Machine-learning estimates, not calculations

Crystal, Method, Remark, Work of separation [J m-2]
TaGe2(10-10) (P6_222)/NaBr(110) (Fm-3m) junction, ML-predicted r2SCAN+rVV10, this method failed a lab check: work of separation, 0.63
NiSi(111) covered by Cr(110), ML-predicted r2SCAN+rVV10, "this method has passed no lab check, and failed one on pairs that react", 4.18
PdTe(0001) (P6_3/mmc)/PtSi(101) (Pnma) junction, ML-predicted r2SCAN+rVV10, -, 2.55
NiAl(110) (Pm-3m)/HfTe5(010) (Cmcm) junction, ML-predicted r2SCAN+rVV10, -, 0.66
PdGa(111) (P2_13)/Nb(110) (Im-3m) junction, ML-predicted r2SCAN+rVV10, -, 3.63
PrB6(111) (Pm-3m)/SrAg5(0001) (P6/mmm) junction, ML-predicted r2SCAN+rVV10, -, 1.69
PrOI(001) (P4/nmm)/SiO2(100) (P4_12_12) junction, ML-predicted r2SCAN+rVV10, -, 0.57
P63/mmc Hf2S(0001) on I4/mmm TiGa3(001), ML-predicted r2SCAN+rVV10, -, 3.63